Surrogate-model predictions

monoclinic HfO2, nearest-neighbour configuration of the As-on-Hf substitution and the Ni_i defect; surrogate HSE06; binding energy (positive if they attract) (As_Hf(+1) + Ni_i(+1) → As_Hf–Ni_i(+2)): 0.38 eV
β-Si3N4, nearest-neighbor pair of C substituting for Si and substitutional B on the Si sublattice; surrogate HSE06; binding energy (positive if they attract) (B_Si(-1) + C_Si(-2) → B_Si–C_Si(-3)): -0.6 eV
4H-SiC, one Be atom in place of a host C atom as a nearest neighbour of Hf on the C sublattice; ML-predicted HSE06; binding energy (positive if they attract) (Fermi level at mid-gap): 1.54 eV
α-Al2O3, Sn atom occupying an Al site next to a vacant Al site; ML-estimated HSE06; binding energy (positive if they attract) (Sn_Al(+1) + v_Al(0) → Sn_Al–v_Al(+1)): 0.79 eV
zinc-blende GaAs, nearest-neighbour pair of P substituting for Ga and the Ga_As substitutional defect; estimated HSE06 (remark: shallow levels aren't counted); charge transition level (0/-2) below the conduction band minimum: 0.03 eV
wurtzite ZnO in P63mc, C on the Zn sublattice with substitutional Sn on the Zn site as its nearest neighbour; ML-predicted HSE06 (remark: shallow levels aren't counted); +1/0 ionization level above the VBM: 2.32 eV
rutile TiO2, complex of a single Fe interstitial and the F interstitial at nearest-neighbour separation; ML-predicted HSE06 (remark: shallow levels aren't counted); +2/+1 charge-state transition energy above the VBM: 1.16 eV
wurtzite AlN, Sn on the Al site paired with interstitial Fe; surrogate HSE06; binding energy when E_F lies at mid-gap: -0.39 eV